Predictions of a model fitted to DFT for possibly hypothetical materials (not simulated directly):

With ML-r²SCAN, we obtain for Ni5Pt6 (R-3m, no. 166) a plasma frequency of 5.54 eV.

Calculations on CaGa3Al4 (P4/mmm, no. 123) with ML-r²SCAN yield a plasma frequency of 4.84 eV.

Calculations on Ta6InGa2Cu2 (Pmmn) with ML-r²SCAN yield a plasma frequency of 3.53 eV.

With ML-r²SCAN, we obtain for VRh (P2_1/m, no. 11) a plasma frequency of 2.80 eV.

With ML-r²SCAN, we obtain for Ba3ZrIn2Rh6C (I4mm, no. 107) a plasma frequency of 2.57 eV.

Calculations on Sc4MnAl3 (P4/mmm) with ML-r²SCAN yield a plasma frequency of 3.27 eV.

With ML-r²SCAN, we obtain for CaScZrPt2 (I-4m2, no. 119) a plasma frequency of 3.02 eV.

With ML-r²SCAN, we obtain for RhInSn (P3m1, no. 156) a plasma frequency of 6.04 eV.

With ML-r²SCAN, we obtain for Sr2Mg2Ru (Cmcm, no. 63) a plasma frequency of 2.82 eV.

With ML-r²SCAN, we obtain for UPaTiAl10Zn6 (P63/mmc) a plasma frequency of 2.88 eV.

Calculations on Co3Pd6Rh2N (R-3m, no. 166) with ML-r2SCAN, from the Fermi surface yield a mean plasma frequency of 4.14 eV.

With ML-r²SCAN, we obtain for La2Ga7 (P-3m1, no. 164) a plasma frequency of 4.07 eV.

Calculations on Na4In3GaSi4 (I41md) with ML-r²SCAN yield a plasma frequency of 1.68 eV.

With ML-r²SCAN, we obtain for CaSc3Co4Sn4Ir4 (F-43m, no. 216) a plasma frequency of 2.68 eV.

With ML-r²SCAN, we obtain for MgRh2Ge (I4_1/amd, no. 141) a plasma energy in r2SCAN of 4.35 eV.

With ML-r2SCAN+rVV10, we obtain for Zr4Fe3Sb8 (I-42m, no. 121) a plasma frequency of 2.79 eV.

Calculations on Sc2Au4Zn3 (C2/m, no. 12) with ML-r²SCAN yield a plasma frequency of 4.41 eV.

Calculations on MgB6 (Pm-3m, no. 221) with ML-r²SCAN yield a plasma frequency of 2.87 eV.

Calculations on Ir2PdPt3 (P4/mmm, no. 123) with ML-r²SCAN yield a plasma frequency of 6.53 eV.

With ML-r2SCAN, from the Fermi surface, we obtain for ZrAl2Co3TeIrRu2 (Pm, no. 6) a mean plasma frequency of 2.43 eV.

Calculations on FeZr6Cl15 (Im-3m, no. 229) with ML-r2SCAN+rVV10, from the Fermi surface yield a mean plasma frequency of 0.94 eV.

Calculations on Ti4NiSb2 (I4/mcm, no. 140) with ML-r²SCAN yield a plasma frequency of 1.85 eV.

With ML-r2SCAN+rVV10, we obtain for Am3AsTe3 (P6_3/m, no. 176) a plasma frequency of 1.41 eV.

Calculations on Cu5Ni3Ag2Pd5Rh2 (P1, no. 1) with ML-r²SCAN yield a plasma frequency of 3.75 eV.

With ML-r²SCAN, we obtain for Sr2MnPt4Si3 (P-4m2, no. 115) a plasma frequency of 3.22 eV.

Calculations on Hf3Co3N (Fd-3m, no. 227) with ML-r²SCAN yield a plasma frequency of 1.84 eV.

Calculations on SmYCd2Ag4Os2 (I4/mmm) with ML-r²SCAN yield a plasma frequency of 4.11 eV.

Calculations on BaMgAg4Zn2 (R-3m, no. 166) with ML-r²SCAN yield a plasma frequency of 5.50 eV.

Calculations on Zn4Te (P-42_1c, no. 114) with ML-r²SCAN yield a plasma frequency of 3.21 eV.

With ML-r²SCAN, we obtain for MnCo2AuN (P4/mmm, no. 123) a plasma frequency of 3.65 eV.

With ML-r²SCAN, we obtain for Zr3NiAg2In3 (P-62m) a plasma frequency of 2.22 eV.

Calculations on CaSr2Ga (Cmcm, no. 63) with ML-r²SCAN yield a plasma frequency of 1.89 eV.